These calculated values have been blurred a little, so none is exact.

Approximate dielectric-dependent hybrid+SOC puts the valence band offset (SrHf0.25Sn0.75O3 relative to KTaO3) for the SrHf0.25Sn0.75O3/KTaO3 heterojunction, (001) orientation, at the in-plane lattice constant of SrZrO3 at -0.47 eV.
The E_bind for Mg_Sc′ + Si_Sc• -> (Mg_Sc–Si_Sc)× (isolated defects minus complex) obtained with approximate PBE0 for Mg on Sc's site next to Si on Sc's site in cubic Sc2O3 (Ia-3) is 0.3 eV.
The highest solute-jump saddle-point energy Esp for N migration by the vacancy mechanism in MoS2 (P63/mmc, bulk 2H, on S's site, paired with a vacancy of S, charge +1) (remark: In r2SCAN, at the highest saddle, a mostly empty level lies below the host's valence edge, so the defect may not quite hold this charge there), according to approximate r2SCAN meta-GGA, is about 3.0 eV.
Applied to Pb_Ge or Pb_Si at the Ge/Si0.25Ge0.75(001) heterointerface (0.79×10¹⁴ per cm²) (remark: the alloy is an ordered stand-in), approximate r2SCAN meta-GGA gives the E_seg (from bulk Ge) as about 0.04 eV.
Note on the (Cl_O–Ca_Ga) defect complex in beta-gallium oxide (No. 12): (0/+) level's depth below the conduction band minimum with approximate HSE06 hybrid DFT is about 2.93 eV.
Here the 3D migration barrier for In migration by the interstitial mechanism in ZnS (F-43m, zinc-blende, charge +3) (remark: In r2SCAN a form with the displaced host atom further from the guest, or the host further rearranged, lies up to 0.3 eV below the lowest compact form) is given by approximate HSE06 hybrid DFT as 1.91 eV.
For the conduction band offset (In0.0625Ga0.9375As relative to In0.4375Al0.5625As) of In0.4375Al0.5625As/In0.0625Ga0.9375As on GaAs(001), approximate HSE06+SOC yields about -0.56 eV.
What does approximate r2SCAN meta-GGA give for the GB segregation energy E_seg per defect of a Σ13(510) grain boundary in Rh with B in hole 3 and B for its tight atom? about -1.27 eV.
In the case of S in place of Ge or Si at the interface of Si0.75Ge0.25 on Si(001) (1.69×10¹⁴ per cm²) (remark: the alloy is an ordered stand-in), the substitutional dopant energy in the sixth silicon atomic layer from the interface, referenced to the primary interface site from approximate r2SCAN meta-GGA is 0.10 eV.
In approximate r2SCAN meta-GGA, the dopant energy at the interface relative to that in bulk GaN associated with the Sn-for-Al or Sn-for-Ga substitution at the heterointerface of AlN on (0001)-oriented GaN (2.85×10¹⁴ per cm²) is 0.14 eV.
The value we adopt for the approximate r²SCAN+rVV10 with HSE06 band edges valence band offset (As2Se3 relative to InN) of As2Se3(010) on an InN(11-20) substrate is about 0.7 eV.
For the E_seg relative to the bulk for Sb substituting for Si on the film side of the interface between Si and amorphous Ti0.50Si0.50 (sample 4, site 2, coordinated by 5 Ti and 2 Si), the approximate r²SCAN (VASP, relaxed, spin orbit: False) value is -1.22 eV.
We consider the (Ti_Al–F_O) defect complex in α-alumina, for which the approximate r2SCAN meta-GGA lowest total energy found for defects 3.22 Å apart minus that of the nearest pair in the +2 charge state is about -0.2 eV.
In this work, the valence band offset (PtSe2 relative to PtS2) for PtS2 on PtSe2 (remark: this method failed a lab check: barrier for holes) at the approximate r²SCAN+rVV10 with HSE06 band edges level is 0.6 eV.
Checked the approximate r2SCAN meta-GGA 3D migration barrier for tungsten diffusing interstitially in zinc-blende ZnSe (+1 charge state, unpaired electrons: 1) (remark: The search reached its limit of time before it had tried every likely hop, so a lower path is likelier than usual; If the spin changes on the way, to 3 unpaired electrons, the barrier in r2SCAN could be as low as 0.72 eV) and got 1.11 eV.
The (0/+) level's depth below the conduction band minimum that approximate HSE06 hybrid DFT assigns to the (H_i–N_O) defect complex in rutile tin dioxide (No. 136) is 1.41 eV.
Applied to the (Sn_Zn–Li_Zn) defect complex in B4 zinc oxide (remark: a level of Li_Zn(0) may be missing; Li_Zn probably holds its hole too weakly here), approximate HSE06 hybrid DFT gives the E_bind for neutral defects (isolated defects minus complex) as about 2.9 eV.
We report the approximate HSE06+SOC conduction band offset (In0.75Al0.25As0.125Sb0.875 relative to In0.625Al0.3125Ga0.0625Sb) for the In0.625Al0.3125Ga0.0625Sb/In0.75Al0.25As0.125Sb0.875 heterojunction, (001) orientation, at the in-plane lattice constant of In0.8125Ga0.1875Sb as -0.19 eV.
